# ML estimates for known or invented materials (not first-principles results)

Ge0.5Si0.5/Ge0.4375Si0.5625 heterojunction, strained to Ge (001) by ML-HSE06 with spin–orbit coupling -> estimated band gap of Si0.5625Ge0.4375 0.61 eV
GaAs/Si heterojunction, strained to GaAs (001) by ML-HSE06 with spin–orbit coupling -> estimated band gap of Si 0.7 eV